Predictions of a model fitted to DFT for materials that may not exist (not simulated directly)

We ran ML-RPBE on Hf4AgAu(001) surface (space group No. 123) and found that its RPBE-calculated adsorption energy E_ads for CO is -2.39 eV.
When gallium-site silicon in Ga8As7P (space group No. 216) is calculated with ML-HSE (remark: further charges may be stable), the (+/0) defect level above the top of the valence band is 1.49 eV.
We ran ML-r2SCAN+rVV10 on Li2W6Se3S3 (space group No. 147) and found that its G-modulus is 28.4 GPa.
We ran ML-r2SCAN with HSE06 band edges on VIr3 on a SiGe(110) substrate (remark: this method failed a lab check) and found that its E_c − E_F at the interface is 0.78 eV.